# Values estimated by a neural network for materials that may not exist

rhombohedral Cu₃ScS₃ (R3̄, #148) by ML-r2SCAN+rVV10 => mean lattice thermal conductivity with one isotope of each element at 300 K by the Boltzmann equation in r2SCAN 1.48 W/(m K)
orthorhombic NaHg₆AuSe₃S₇ (I2₁2₁2₁, #24) by ML-r2SCAN => mean lattice thermal conductivity with one isotope of each element at 300 K by the Boltzmann equation in r2SCAN 0.45 W/(m K)